# Machine-learning estimates for known or invented materials

Rb2TaI5Br (I4mm) | ML-r²SCAN+rVV10 | conduction-band effective mass: 1.19 m_e
trigonal ScLaTeO6 (No. 149) | ML-r2SCAN | conduction-band effective mass: 0.83 m_e
orthorhombic C13H9BCl3N (No. 65) | ML-r²SCAN+rVV10 | conduction-band effective mass: 4.2 m_e
C14H18N2OS (P-1) | ML-r²SCAN+rVV10 | conduction-band effective mass: 5.9 m_e